Estimated by a model fitted to DFT

At the surrogate DFT-HSE06 level, the V_Si-Ga_C complex in 4H-silicon carbide (remark: shallow levels aren't counted) shows a transition level ε(+/0) measured from the VBM of 1.02 eV. At the estimated DFT-HSE06 level, the Sr_Ga-Cd_Ga complex in wurtzite gallium nitride (remark: shallow levels aren't counted) shows a transition level ε(+/0) measured from the VBM of 0.16 eV. At the ML-predicted DFT-HSE06 level, the O_i-Lu_Hf complex in ferroelectric orthorhombic hafnium oxide (remark: shallow levels aren't counted) shows a transition level ε(+/−) measured from the VBM of 1.16 eV. According to ML-DFT-HSE06, Zr on Al's site next to interstitial K in alpha-Al2O3 [R-3c] (remark: shallow levels aren't counted) has a transition level ε(+/0) measured from the VBM of 6.47 eV. At the ML-predicted DFT-HSE06 level, the Nb_Ga-Cu_Ga complex in β-gallium oxide [C2/m] (remark: shallow levels aren't counted) shows a transition level ε(+/0) measured from the VBM of 2.18 eV.